Properties predicted by machine learning for real and hypothetical materials (not simulated directly)

Calculations on Sc4Zn2In5 (P2/m) with ML-r2SCAN yield an unscreened Drude plasma energy of 3.72 eV. With ML-r2SCAN, we obtain for Ca2NbSi3Mo6C3 (P-6m2) a product of resistivity and mean free path of 19.4 ×10⁻¹⁶ Ω m².